| formula | symmetry | case | method | WF [eV] |
|---|---|---|---|---|
| Ga4MnRu | P4/mmm | (110) slab | ML-DFT-r2SCAN | 4.45 |
| Sr2ZnIn2 | C2/m | (110) surface | ML-DFT-r2SCAN | 2.67 |